formula; space group; case; method; remark; result
Mo4Sb2O9; P21/c; -; ML-DFT-HSE06; -; predicted band gap 1.30 eV
tetragonal BaCaS₂; I4₁/amd, tetragonal; -; ML-r2SCAN and PBEsol+U; -; static k value 14.7
trigonal TiTaC; P3m1, trigonal; -; ML-DFT-r2SCAN; -; room-temperature resistivity 27.8 μΩ·cm
Ni (111) coating on ZnAl₂O₄ (001); -; -; ML-r2SCAN+rVV10 with HSE06 band edges; -; Schottky barrier height for electrons 2.71 eV
rhombohedral Y₃BiO₆; R3̄, rhombohedral; -; ML-r2SCAN+rVV10; -; ΔH_f -3.20 eV atom⁻¹
tetragonal Co₄Cu; I4/m, tetragonal; -; ML-r2SCAN+rVV10; -; predicted band gap 0.00 eV
film of YPd₃ (111) on Ge₂ON₂ (110), coincidence cell 2; -; -; ML-r2SCAN+rVV10 with HSE06 band edges; this method failed a lab check; Schottky barrier height for electrons 1.64 eV
Sn3BiSe2; I4/mmm; -; ML-r2SCAN+rVV10; -; B_0 52 GPa
NbCrN in contact with InP (110); -; -; ML-DFT-r2SCAN; -; interfacial energy γ 0.49 J m⁻²
LaYO3/CaSnO3 on LaYO3(001); -; -; an ML model of a dielectric-dependent hybrid+SOC; this method failed a lab check; conduction band offset ΔE_c (positive if lower in LaYO₃) -3.40 eV
Ba2ZnNbS6; P-3m1; -; ML-DFT-HSE06; -; predicted band gap 0.00 eV
β-Al₀.₂₅In₀.₂₅Ga₁.₅O₃/β-AlGaO₃ heterojunction on β-AlGaO₃(2̄01); -; -; an ML model of a dielectric-dependent hybrid+SOC; this method failed a lab check; valence band offset ΔE_v (positive if lower in β-AlGaO₃) 0.40 eV
tetragonal Cu₂CrSe₄; I4̄2m, tetragonal; -; ML-DFT-HSE06; -; high-frequency relative permittivity 9.1
monoclinic Rh₄GeAs₃; Pm, monoclinic; -; ML-DFT-r2SCAN; -; B_0 174 GPa
MoGe2; Fd-3m; (111) surface; ML-DFT-PBEsol; -; surface energy 1.40 J m⁻²
C₄₆Si₅₄ glass (density 2.719 g/cm³); -; -; ML-r2SCAN+rVV10; a learned potential made the glass; Young's modulus (Y) 259 GPa
PmZn3; P63/mmc; (10-11) surface; ML-RPBE; -; RPBE ΔE_ads(*H) -0.17 eV
monoclinic V₃₀Ga₅Sn₃Bi₂; P2₁/c, monoclinic; -; ML-DFT-r2SCAN; -; shear modulus of elasticity 62 GPa
BaZrO₃ (100)/Tm₂O₂S (011̄1) heterojunction; -; -; ML-r2SCAN+rVV10 with HSE06 band edges; 4f levels left out; valence band offset ΔE_v (positive if lower in Tm₂O₂S) -1.31 eV
SnF₃ (100)/SrWO₄ (101) heterojunction; -; -; ML-r2SCAN+rVV10 with HSE06 band edges; -; valence band offset ΔE_v (positive if lower in SrWO₄) 0.53 eV
La₄₆As₂₈Si₂₆ glass; -; -; ML-r2SCAN+rVV10; a learned potential made the glass; mass density 5.77 g/cm³
rhombohedral MgCo₄Ga₃; R3̄m, rhombohedral; -; ML-DFT-r2SCAN; -; ΔH_f -0.13 eV atom⁻¹
tetragonal La₂HfN₂S₂; I4/mmm, tetragonal; -; ML-DFT-HSE06; -; high-frequency relative permittivity 7.48
monoclinic Ta₂SnS₇; C2/m, monoclinic; -; ML-r2SCAN+D4; -; B_0 36.6 GPa